Compound, Space group, Method, Unscreened plasma energy of the conduction electrons [eV]
AsCuRhSc, F-43m, ML-r²SCAN, 2.56